Machine-learning estimates, not calculations

| Compound | Case | Functional | Remark | E(2-/3-) - E_VBM [eV] |
|---|---|---|---|---|
| 2H-WS2 | Al–C defect pair (Al_W–C_S) | ML-estimated HSE | shallow levels aren't counted | 1.03 |